Learned estimates of DFT results for possibly hypothetical materials (not calculations).

compound & space group & case & method & result \\
\hline
Ca4Al2Sb2Se3 & R-3m & - & ML-r2SCAN & direction-averaged phonon thermal conductivity of the isotopically pure crystal at room temperature from the Boltzmann transport equation with r2SCAN 5 W/m-K \\
GdRhTiO5 & Pbam & at 300 K & ML-r2SCAN+U & isotopically pure κ_ph 6 W/m-K \\
K3AgS2 & Fmm2 & - & ML-r2SCAN+rVV10 & direction-averaged phonon thermal conductivity of the isotopically pure crystal at room temperature from the Boltzmann transport equation with r2SCAN 1.1 W/m-K \\
YGeO3 & P-1 & 300 K & ML-r2SCAN & isotopically pure κ_ph 4 W/m-K \\
ZnBi2Se2O2 & I222 & - & ML-r2SCAN+rVV10 & direction-averaged phonon thermal conductivity of the isotopically pure crystal at room temperature from the Boltzmann transport equation with r2SCAN 1.3 W/m-K \\
platinic oxide & Fd-3m & 300 K & ML-r2SCAN & isotopically pure κ_ph 92 W/m-K \\
TlY2AgS4 & Cmcm & 300 K & ML-r2SCAN & isotopically pure κ_ph 1.1 W/m-K \\
Rb3V2IrI9O31 & R-3 & 300 K & ML-r2SCAN & isotopically pure κ_ph 1.1 W/m-K \\